Machine-learning estimates, not calculations

Formula  Theory  Separation work [J/m2]
Cmcm VB(111) on Pm-3m ThTe(100)  estimated r²SCAN+rVV10  3.67